Compound; Symmetry; System; Method; Formation energy E_f [eV]
FrEuAg2As3Se6S4; P21; neutral Fr vacancy, Fr-rich; ML-r²SCAN+rVV10; 3.56
K3 Np1 Rh3 S8; R-3m, no. 166; neutral vacancy on the rhodium sublattice, Rh-rich chemical potentials; ML-r2SCAN; 3.26